Estimates, from a fitted model

Each compound, then its ML-estimated bulk modulus K [GPa]
IrSi₂: 203
SmEuGe: 45.6
TbYb: 21.5
Bi₅O₂₁S₆Sc: 35.1
DyVS4 (I41/amd): 63
BBiCoO₄: 84
Ga₇Mo₃: 148
cobalt(III) oxide (Co₂O₃): 236
Bi₅Fe₂Te₂: 37.3
CrFO: 126
Ca₃O₁₂Ru₂Si₃: 155
Ga₅O₁₂Sb₃: 75
Cu₈Ni₃S₂₄Sb₆Se₂: 53
PdMnO2 (R-3m): 153
Ga0.76C0.24N0.67: 193
CdMn₂O₁₀Pr₂Se: 125